Surrogate-model predictions

Compound, Method, Remark, Work of separation [J/m²]
P42/mnm CrO2(110) on Fm-3m HgF2(111), estimated r²SCAN+rVV10, this method failed a lab check: work of separation, 1.5
tetragonal iridium oxide (110)/cubic HfRu(110), estimated r²SCAN+rVV10, -, 4.7
orthorhombic lanthanum indate (100)/tetragonal silver gallium selenide (110), estimated r²SCAN+rVV10, -, 1.1
Pm-3m ZrRu(100) on Pm-3m Ca3PN(110), estimated r²SCAN+rVV10, this method failed a lab check: work of separation, 1.8
hexagonal dihafnium sulfide (0001)/hexagonal osmium(0001), estimated r²SCAN+rVV10, -, 5.5
hexagonal LaCu2(10-11)/orthorhombic AlInN2(110) [wurtzite (10-10)], estimated r²SCAN+rVV10, this method failed a lab check: work of separation, 2.5
trigonal silica(10-10)/tetragonal barium orthoplumbate (110), estimated r²SCAN+rVV10, -, 3.2
orthorhombic ZrGeTe4(010)/cubic aluminum arsenide (110), estimated r²SCAN+rVV10, -, 0.3
tetragonal Nb5Se4(110)/orthorhombic Cu3Sn(001), estimated r²SCAN+rVV10, -, 1.1
Pm-3n Nb3Au(111) on P63/mmc GaS(0001), estimated r²SCAN+rVV10, this method failed a lab check: work of separation, 1
hexagonal BaAgSb(10-10)/cubic sodium telluride (110), estimated r²SCAN+rVV10, -, 0.5
cubic PrHg(111)/rhombohedral gallium fluoride (0001), estimated r²SCAN+rVV10, this method failed a lab check: work of separation, 3
R-3c GaF3(10-14) on Fm-3m CdO(100), estimated r²SCAN+rVV10, -, 0.8
P63/mmc Zr(10-11) on Fddd Ag2SO4(001), estimated r²SCAN+rVV10, this method failed a lab check: work of separation, 3.7
Fm-3m Ni(111) on Cmcm BaPdS2(110), estimated r²SCAN+rVV10, this method failed a lab check: work of separation, 1.7
orthorhombic Pt2Ge3(100)/tetragonal tin(110), estimated r²SCAN+rVV10, -, 2.1
hexagonal scandium diboride (11-20)/tetragonal chromium dioxide (100), estimated r²SCAN+rVV10, -, 3.4
cubic SiC2N4(100)/monoclinic yttrium oxyorthogermanate (10-1), estimated r²SCAN+rVV10, -, 1.1
hexagonal dihafnium sulfide (0001)/tantalum nitride (10-11) [P-62m], estimated r²SCAN+rVV10, -, 4.6
tetragonal lanthanum fluorosulfide (101)/cubic barium magnesium tungstate (100), estimated r²SCAN+rVV10, -, 1.1
orthorhombic Cu3Sn(001)/orthorhombic barium zinc oxysulfide (010), estimated r²SCAN+rVV10, this method failed a lab check: work of separation, 0.6
cubic SrHg(100)/cubic aluminum(100), estimated r²SCAN+rVV10, -, 1.9
hexagonal YGa2(10-11)/hexagonal aluminum diboride (10-11), estimated r²SCAN+rVV10, -, 1.9
Pm-3m Fe4N(111) on R-3 ZnSnF6(11-20), estimated r²SCAN+rVV10, this method failed a lab check: work of separation, 1.5
hexagonal magnesium(10-11)/trigonal platinum ditelluride (0001), estimated r²SCAN+rVV10, -, 0.9
orthorhombic palladium monosilicide (011)/cubic scandium antimonide (100), estimated r²SCAN+rVV10, -, 1.3
orthorhombic titanium digermanide (111)/tetragonal Nb3B2(100), estimated r²SCAN+rVV10, -, 3.8
tetragonal diplatinum silicide (100)/rhombohedral cadmium chloride (0001), estimated r²SCAN+rVV10, this method failed a lab check: work of separation, 0.3
orthorhombic CaAg(001)/orthorhombic Ag3Sn(001), estimated r²SCAN+rVV10, -, 1.7
orthorhombic Rb2P3(111)/cubic lead selenide (110), estimated r²SCAN+rVV10, -, 0.6
orthorhombic Sr2In2O5(100)/cubic cobalt chromite (100), estimated r²SCAN+rVV10, -, 3.6
orthorhombic Pd7Se4(110)/tetragonal CsAgO(100), estimated r²SCAN+rVV10, this method failed a lab check: work of separation, 0.7